Rh2CoMgN (space group P4/mmm) was studied in ML-r²SCAN, where its ρλ along the worst axis equals 19.5 ×10⁻¹⁶ Ω m².

Within ML-r²SCAN+U, NiAuO2 (space group P63/mmc) is found to have a ρλ along the worst axis of 16.5 ×10⁻¹⁶ Ω m².

AlMn5Nb2C2 (space group R3) was studied in ML-r²SCAN, where its ρλ along the worst axis equals 41.8 ×10⁻¹⁶ Ω m².

Within ML-r²SCAN, SnZn4Sc4 (space group R-3) is found to have a ρλ along the worst axis of 24.9 ×10⁻¹⁶ Ω m².

Sn2AgTe3 (space group P4/mmm) was studied in ML-r²SCAN, where its ρλ along the worst axis equals 25.8 ×10⁻¹⁶ Ω m².

Within ML-r²SCAN, Ni3In (space group I4/mmm) is found to have a ρλ along the worst axis of 12.4 ×10⁻¹⁶ Ω m².

MgRh4Au2Sn (space group P4/mmm) was studied in ML-r²SCAN, where its ρλ along the worst axis equals 13.3 ×10⁻¹⁶ Ω m².

Au3SnBi2 (space group Cmcm) was studied in ML-r²SCAN+rVV10, where its ρλ along the worst axis equals 15.4 ×10⁻¹⁶ Ω m².

Within ML-r²SCAN+U, NiGa2As3O12 (space group R-3c) is found to have a ρλ along the worst axis of 166 ×10⁻¹⁶ Ω m².

PdLa2S4 (space group P21/m) was studied in ML-r²SCAN+rVV10, where its ρλ along the worst axis equals 658 ×10⁻¹⁶ Ω m².

Within ML-r²SCAN, Mg6GaLa (space group P-6m2) is found to have a ρλ along the worst axis of 26.0 ×10⁻¹⁶ Ω m².

Within ML-r²SCAN, YNiAl4 (space group Cmcm) is found to have a ρλ along the worst axis of 34.2 ×10⁻¹⁶ Ω m².

Fe5V9Ta6Se30 (space group C2/m) was studied in ML-r²SCAN, where its ρλ along the worst axis equals 367 ×10⁻¹⁶ Ω m².

Ga2Ni10Tm (space group P4/nmm) was studied in ML-r²SCAN, where its ρλ along the worst axis equals 18.5 ×10⁻¹⁶ Ω m².

AuAs3 (space group I-42d) was studied in ML-r²SCAN+rVV10, where its ρλ along the worst axis equals 30.3 ×10⁻¹⁶ Ω m².

La2Pd5Pt2In (space group I4/mmm) was studied in ML-r²SCAN, where its ρλ along the worst axis equals 37.9 ×10⁻¹⁶ Ω m².

Ca3RhAu (space group Cmcm) was studied in ML-r²SCAN, where its ρλ along the worst axis equals 29.0 ×10⁻¹⁶ Ω m².

Within ML-r²SCAN, Ni24Mg7La14Sb29 (space group Cm) is found to have a ρλ along the worst axis of 80 ×10⁻¹⁶ Ω m².

Within ML-r²SCAN, Cu2ZrCa (space group Amm2) is found to have a ρλ along the worst axis of 25.8 ×10⁻¹⁶ Ω m².

EuAuZr4 (space group P4/mcc) was studied in ML-r²SCAN, where its ρλ along the worst axis equals 29.2 ×10⁻¹⁶ Ω m².

Within ML-r²SCAN, AlZn4Cu3La2 (space group P-4m2) is found to have a ρλ along the worst axis of 25.7 ×10⁻¹⁶ Ω m².

Within ML-r²SCAN, Bi3ZnPt4Sr2 (space group P-4m2) is found to have a ρλ along the worst axis of 34.7 ×10⁻¹⁶ Ω m².

Pt5PdTe (space group P4/mmm) was studied in ML-r²SCAN, where its ρλ along the worst axis equals 10.5 ×10⁻¹⁶ Ω m².

InPd5 (space group C2/m) was studied in ML-r²SCAN, where its ρλ along the worst axis equals 13.7 ×10⁻¹⁶ Ω m².

Within ML-r²SCAN, CaHfNi10 (space group Pmmm) is found to have a ρλ along the worst axis of 14.2 ×10⁻¹⁶ Ω m².

Ag7Cu4La3 (space group C2/m) was studied in ML-r²SCAN, where its ρλ along the worst axis equals 27.2 ×10⁻¹⁶ Ω m².

MnBaSi (space group P4/nmm) was studied in ML-r²SCAN, where its ρλ along the worst axis equals 330 ×10⁻¹⁶ Ω m².

PtSb (space group P63/mmc) was studied in ML-r²SCAN+rVV10, where its ρλ along the worst axis equals 11.8 ×10⁻¹⁶ Ω m².

Au6SnCuGa5La3 (space group Cm) was studied in ML-r²SCAN, where its ρλ along the worst axis equals 27.1 ×10⁻¹⁶ Ω m².

Within ML-r²SCAN, Cu10Ga2Tl3F20 (space group Imma) is found to have a ρλ along the worst axis of 491 ×10⁻¹⁶ Ω m².

AuFeCaP (space group P4/nmm) was studied in ML-r²SCAN, where its ρλ along the worst axis equals 71 ×10⁻¹⁶ Ω m².

Within ML-r²SCAN, Ga4Sr7Y3 (space group C2/m) is found to have a ρλ along the worst axis of 123 ×10⁻¹⁶ Ω m².